# Properties predicted by machine learning for possibly hypothetical materials (not simulated directly)

Calculations on the (101) surface of Ti4VGa5 in P4/mmm with ML-RPBE yield a DFT-RPBE NH adsorption energy of -1.01 eV.

With ML-HSE06+SOC, we obtain for GaAs0.3125Sb0.6875/Zn0.3125Mg0.6875S0.0625Se0.9375 on InP(110) (remark: this method failed a lab check) a conduction-band edge of Zn0.3125Mg0.6875S0.0625Se0.9375 above that of GaAs0.3125Sb0.6875 of 0.10 eV.

Calculations on GaCrS3 in Pnma (at 300 K) with ML-r²SCAN yield a κL (isotopically pure) of 18.9 W/m·K.

Calculations on CaB4S7 in #31 with ML-r²SCAN yield a valence-band hole effective mass of 1.79 mₑ.

With an ML model of a dielectric-dependent hybrid+SOC, we obtain for the LaAlO3/Ca0.5Pb0.5Sn0.5Ti0.5O3 interface, coherently strained to (001)-oriented Ba0.5Pb0.5TiO3 (remark: this method failed a lab check) a valence-band edge of LaAlO3 above that of Ca0.5Pb0.5Sn0.5Ti0.5O3 of -0.98 eV.

With ML-DD-RSH-CAM with spin-orbit coupling, we obtain for In2Ga4GeSe4 in #122 an estimated energy band gap of 1.08 eV.

With ML-r2SCAN+rVV10, we obtain for a neutral O vacancy defect (VO) in barium strontium gold oxide BaSr2AuO4 in #71 (oxygen-rich environment) a formation energy E_f of 2.36 eV.

With ML-r2SCAN with HSE06 band edges, we obtain for Mn incorporated on the Y sublattice in Sc3Se6Y in P21/m (remark: further charges may be stable) a donor level (+1/0) above Ev of 0.09 eV.

With ML-DD-RSH-CAM, we obtain for a native Nb interstitial (Nb_i) in LaNbO4 (lanthanum niobate) in #15 (remark: further charges may be stable) an acceptor level (0/-1) above Ev of 5.30 eV.

Calculations on AgCuGaBS4 in #7 with ML-r²SCAN yield a static k value of 9.4.

Calculations on the cesium mercury chloride CsHg2Cl4 in #2 with ML-r2SCAN+rVV10 yield a formation energy from the elements of -1.24 eV atom⁻¹.

With ML-r2SCAN+rVV10 with HSE06 band edges, we obtain for the interface between Ir (001) and MgCO3 (10−14) a φBn of 3.31 eV.

With ML-r²SCAN, we obtain for Gd2Pt2O7 pyrochlore a valence-band hole effective mass of 1.78 mₑ.

Calculations on TaNiPF12 in #157 with ML-r2SCAN+rVV10 yield a formation energy from the elements of -2.97 eV atom⁻¹.

With ML-r2SCAN+rVV10, we obtain for cubic TaN (100) covered by tetragonal ZnGa2Te4 (100) (remark: this method failed a lab check) an interfacial work of separation of 0.88 J m⁻².

Calculations on UPa2Al2Cr4Ag3O24 in #119 with ML-r2SCAN+U yield an estimated energy band gap of 0.81 eV.

With ML-r²SCAN, we obtain for melt-quenched amorphous Ge–Si–Se–S (9 at.% Ge, 7 at.% Si, 66 at.% Se and 18 at.% S) (remark: a learned potential made the glass) a static dielectric constant ε0 of 6.68.

With ML-r²SCAN, we obtain for CuMg7Zn4 intermetallic in #62 a free-carrier plasma frequency of 5.24 eV.

With ML-r²SCAN, we obtain for the samarium molybdenum oxide Sm7Mo7O30 in #148 a valence-band hole effective mass of 13.0 mₑ.

Calculations on a dilute Sb solute in Sn (tin) in #141 with ML-r²SCAN yield a heat of solution ΔH_sol from the pure element of 0.15 eV.

Calculations on P21/m Zn3Mo2O9(001) on P4mm BaTiO3(100) with ML-r2SCAN+rVV10 with HSE06 band edges yield a valence-band edge of Zn3Mo2O9 above that of BaTiO3 of -0.14 eV.

Calculations on a (010)-oriented surface of RuPdAu2 intermetallic in #59 with ML-r²SCAN yield a surface energy of 1.16 J m⁻².

Calculations on Zr5Sc2Si10Ni3 in #129 with ML-PBEsol+SOC yield an intrinsic resistivity at 300 K of 45.4 micro-ohm cm.

Calculations on crystalline NbZrC2 on amorphous Al2O3 with 2 O/nm² between them with ML-r²SCAN (remark: a learned potential made the glass; this method failed a lab check) yield an EWF of 5.34 eV.